Crystal, Symmetry, Case, Theory, Remark, Result
amorphous Te36Si28S23Ge13, -, -, ML-r2SCAN+D3, a learned potential made the glass, formation energy -0.16 eV/atom
BiInO3, Pmc21, (210) surface, ML-r²SCAN, -, surface energy 0.84 J/m²
crystalline Mo3HfN4 on amorphous Al2O3, -, -, ML-r²SCAN, a learned potential made the glass; this method failed a lab check, effective work function 3.45 eV
Y2PSe2, R-3m, -, "ML-r2SCAN, from the Fermi surface", -, mean plasma frequency 3.01 eV
MgVP2O6N (201), C2, from the bulk band edges, ML-r²SCAN, -, ionization energy 5.71 eV
amorphous Bi2O3-SnO2 (molar ratio 44.9:55.1), -, -, ML-r2SCAN+rVV10, a learned potential made the glass, Young's modulus 64 GPa
ordered ZnTe0.5Se0.5 (110), I-42d, -, ML-r2SCAN+rVV10, -, ionization energy 5.68 eV
ordered Mg0.75Zn0.25Te (102), I-42m, -, ML-r2SCAN+rVV10, -, ionization energy 5.93 eV
La2CuPdO6, R-3, -, ML-r²SCAN, -, shear modulus 51 GPa
chalcopyrite MgSnSb2, -, -, an ML model of an optimally tuned hybrid with spin-orbit coupling, -, estimated band gap 0.92 eV
CsSrVO4, Pmc21, "(010) surface, from the bulk band edges", ML-r²SCAN, -, ionization energy 5.08 eV
SrPd4Ni (111), P4/mmm, -, ML-r²SCAN, -, surface energy 1.25 J/m²
Mn3Ir (112), P4/mmm, -, ML-r²SCAN, -, work function 4.41 eV
Cs2K4Pd3C6, P-1, -, ML-r²SCAN, -, bulk modulus 32.8 GPa
Sc3CuSn12Pt4, P-6m2, -, ML-r²SCAN, -, plasma frequency 3.56 eV
pyrochlore Y2Zr2O7, -, "interstitial oxygen diffusion, ion charge: -2, path: the easiest", ML-r2SCAN on a learned potential's paths, -, migration barrier 1.66 eV
Ti17O24N6, C2, -, ML-PBEsol+U, without LO-TO splitting, highest zone-center phonon 863 cm⁻¹
niobium dihydride on a Ga2AsP (001) substrate, -, -, ML-r2SCAN with HSE06 band edges, this method failed a lab check, electron barrier 0.99 eV
Li7Mg7Si4B18P18, Amm2, -, ML-r²SCAN, -, plasma frequency 1.54 eV
CaMg2Ti35Rh28Au11, Cm, -, ML-r²SCAN, -, formation energy -0.74 eV per atom
ZnSb2 (100), P2_1/c, -, an ML model of the study of adsorption in HSE06+D4 (starting from r2SCAN's structures), -, adsorption energy of S by HSE06+D4 -0.05 eV
CsNa3Y4W8O32 (101), P2/c, from the bulk band edges, ML-HSE, -, ionization energy 8.27 eV
platinum in aluminum at 900 K, -, -, ML-r²SCAN, -, free energy of segregation to grain boundaries -0.55 eV
GeCoGa, I4/m, -, ML-r²SCAN, -, plasma frequency 2.87 eV
Sr2Zr2N2S3, P4/mmm, -, ML-r²SCAN, -, hole mass 0.63 m_e
lithium gallate (100) (β-NaFeO2 structure) covered by ruthenium aluminide (110), -, -, ML-r2SCAN+rVV10 with HSE06 band edges, -, electron barrier 1.55 eV
Cs6TlGaSb4 (100), Pbca, from the bulk band edges, ML-r2SCAN+rVV10, -, ionization energy 2.43 eV
stack with a mixed oxide of lithium (75%) and magnesium (25%) between amorphous SiO2 and amorphous HfO2, -, -, ML-r²SCAN, a learned potential made the glass; this method failed a lab check; the HfO2 is largely crystalline, threshold shift -0.750 V
MgIn on GaP(001), -, -, ML-r²SCAN, -, interface energy 0.38 J/m²
amorphous Te79Ge9Se7Sb5, -, -, ML-HSE, a learned potential made the glass, estimated gap without tail states 1.22 eV
"junction between In0.1875Al0.625Ga0.1875N and gallium nitride, (0001) orientation, at the in-plane lattice constant of AlN", -, -, ML-HSE06+SOC, this method failed a lab check, electron barrier from the first layer into the second -0.06 eV
VCoNiAu, F-43m, -, ML-GGA-PBEsol, -, formation energy -0.03 eV per atom